These calculated values have been blurred a little, so none is exact

Within approximate HSE06, the (O_{i}–O_{i}) defect complex in beta-Si3N4 (remark: O_i–O_i can rearrange into a lower defect) is found to have an E_bind for Fermi level at the valence band maximum (positive = bound) of 1.41 eV. Within approximate HSE06, the (Ga_{As}–O_{As}) defect complex in GaAs is found to have an E_bind for Ga_{As} (q = -1) + O_{As} (q = +1) ⇌ (Ga_{As}-O_{As}) (q = 0) (positive = bound) of 0.43 eV. Within approximate HSE06, the (C_{O}–C_{O}) defect complex in monoclinic ZrO2 (remark: a level of C_O–C_O may be missing) is found to have an E_bind for neutral defects (positive = bound) of 4.52 eV. The (B_{C}–V_{Si}) defect complex in 4H-SiC was studied in approximate HSE06 (remark: B_C–v_Si can rearrange into a lower defect; v_Si(-4) may not be converged; v_Si can rearrange into a lower defect), where its E_bind for Fermi level at the conduction band minimum (positive = bound) equals -0.26 eV. The (Ti_{Hf}–Y_{Zr}) defect complex in ordered Hf0.5Zr0.5O2 in Pc, monoclinic (ordered alloy) was studied in approximate HSE06 (remark: the host may rearrange around Ti_Hf–Y_Zr(+1); the host may rearrange around Ti_Hf(+2); the host may rearrange around Y_Zr(+1)), where its E_bind for Fermi level at the host's own trapped hole's level (positive = bound) equals 0.13 eV. The (Sb_{Sn}–Zn_{Sn}) defect complex in rutile SnO2 was studied in approximate HSE06, where its E_bind for Sb_{Sn} (q = +1) + Zn_{Sn} (q = -2) ⇌ (Sb_{Sn}-Zn_{Sn}) (q = -1) (positive = bound) equals 0.89 eV. The (Y_{Hf}–V_{O}) defect complex in hafnon (HfSiO4) was studied in approximate HSE06, where its E_bind for neutral defects (positive = bound) equals 3.06 eV. Within approximate HSE06, Sb on Ge's site next to Si on Ge's site in rutile GeO2 in P42/mnm is found to have an E_bind for Fermi level at the valence band maximum (positive = bound) of -0.28 eV. Within approximate HSE06, the (Cl_{O}–Fe_{Ga}) defect complex in beta-Ga2O3 in C2/m, monoclinic is found to have an E_bind for Cl_{O} (q = +1) + Fe_{Ga} (q = -1) ⇌ (Cl_{O}-Fe_{Ga}) (q = 0) (positive = bound) of 1.19 eV. The (O_{S}–V_{Mo}) defect complex in 2H-MoS2 in P6_3/mmc, hexagonal was studied in approximate HSE06, where its E_bind for O_{S} (q = 0) + V_{Mo} (q = -2) ⇌ (O_{S}-V_{Mo}) (q = -2) (positive = bound) equals 0.81 eV. The (B_{N}–Mg_{B}) defect complex in h-BN was studied in approximate HSE06 (remark: B_N–Mg_B(+3) may not be converged; B_N(+1) may not be converged), where its E_bind for B_{N} (q = +1) + Mg_{B} (q = +1) + h⁺ ⇌ (B_{N}-Mg_{B}) (q = +3) (positive = bound) equals 7.97 eV. Within approximate HSE06, the (Li_{Ga}–Mn_{Ga}) defect complex in GaN is found to have an E_bind for Li_{Ga} (q = -2) + Mn_{Ga} (q = -1) ⇌ (Li_{Ga}-Mn_{Ga}) (q = -3) (positive = bound) of -0.94 eV.